Output of a DFT surrogate for known or invented materials

Calculations on BaGaAsO (space group P63mc, hexagonal) with ML-r2SCAN yield a ΔHf of -1.73 eV atom⁻¹.
With ML-HSE06, we obtain for LiZnGaGeP2Sn2 (space group P-4, tetragonal) a ΔHf of -0.24 eV atom⁻¹.
With ML-r2SCAN+rVV10, we obtain for KY3O4F2 (space group P-1, triclinic) a ΔHf of -3.74 eV atom⁻¹.
With ML-r2SCAN, we obtain for MgMnGaO4 (space group P4122, tetragonal) a ΔHf of -2.37 eV atom⁻¹.
With ML-r2SCAN, we obtain for Y5Cu2Zn (space group I4/mcm) a ΔHf of -0.20 eV atom⁻¹.
With ML-r2SCAN, we obtain for NaScCd5 (space group P21/m, monoclinic) a ΔHf of -0.16 eV atom⁻¹.
Calculations on SrCd15Be8O24 (space group P1, triclinic) with ML-r2SCANh yield a ΔHf of -1.83 eV atom⁻¹.
Calculations on MgTiCuPt2 (space group P-1, triclinic) with ML-r2SCAN yield a ΔHf of -0.70 eV atom⁻¹.